Rough figures, taken from calculations and perturbed at random

GaAs [F-43m], W migration by the interstitial mechanism, zinc-blende, charge 0
functional: approximate r2SCAN
remark: At the highest saddle the closed shell isn't the lowest electronic state; If the spin changes on the way, to 2 unpaired electrons, the barrier in r2SCAN in the smaller cell could be as low as 1.54 eV
3D migration energy barrier Em: 1.79 eV

elemental silicon (Si), vacancy-mediated B diffusion on the Si sublattice, -1 charge state, unpaired electrons: 2
functional: approximate r2SCAN
3D migration energy barrier Em: 2.16 eV

yttrium sesquioxide (Y2O3) [#206], vacancy-mediated Sc diffusion on the Y sublattice, bixbyite, -3 charge state
functional: approximate r2SCAN
3D migration energy barrier Em: 2.3 eV

red copper oxide (Cu2O) [#224], Ni hopping between interstitial positions, cuprite, +1 charge state, unpaired electrons: 1
functional: approximate r2SCAN
3D migration energy barrier Em: 0.33 eV

moly disulfide (MoS2) [#194], Ar hopping between interstitial positions, bulk 2H, neutral
functional: approximate r2SCAN
remark: r2SCAN's barrier changed by -0.35 eV from the smaller supercell to the larger, so it may not be converged in the cell's size
migration energy in the (0 0 1) plane: 0.99 eV

lanthanum sesquioxide (La2O3) [#164], Mo hopping between interstitial positions, hexagonal, +2 charge state
functional: approximate r2SCAN
remark: The lowest form's or the saddle's largest moves, in the smaller cell and then in HSE06, add up to over 0.8 Å, so HSE06's value is less sure; If the spin changes on the way, to 2 unpaired electrons, the barrier in r2SCAN could be as low as 2.43 eV; If the spin changes on the way, to 2 unpaired electrons, the barrier in HSE06 could be as low as 2.43 eV
migration energy in the (0 0 1) plane: 2.39 eV

platinum (Pt), vacancy-mediated Mg diffusion on the Pt sublattice
functional: approximate r2SCAN
3D migration energy barrier Em: 1.05 eV

yttrium(III) fluoride (YF3) [#62], Sb hopping between interstitial positions, orthorhombic, -1 charge state
functional: approximate r2SCAN
remark: The r2SCAN search in 64 sites also met a path whose top is at only about 0.5 eV; The lowest form's or the saddle's largest moves, in the smaller cell and then in HSE06, add up to over 0.8 Å, so HSE06's value is less sure
migration energy in the (0 1 0) plane: 0.4 eV

germanium (Ge), Ar hopping between interstitial positions, neutral
functional: approximate HSE06
3D migration energy barrier Em: 1.08 eV

boron nitride (BN) [#194], Al hopping between interstitial positions, hexagonal, +3 charge state
functional: approximate HSE06
migration energy in the (0 0 1) plane: 0.58 eV

GaSb [F-43m], Mn migration by the interstitial mechanism, zinc-blende, charge +2, unpaired electrons: 5
functional: approximate r2SCAN
3D migration energy barrier Em: 0.8 eV

elemental tantalum (Ta) [#229], He hopping between interstitial positions, bcc
functional: approximate r2SCAN
3D migration energy barrier Em: 0.56 eV